Surrogate-model predictions

| Crystal | Space group | Case | Method | Binding energy in the neutral charge state [eV] |
|---|---|---|---|---|
| 4H-SiC | P63mc | single Bi atom replacing C immediately neighbouring a single H interstitial | ML-predicted HSE06 | 2.63 |